LaMn2Si3 [Cmcm], (011) surface; ML-r²SCAN; work function: 3.73 eV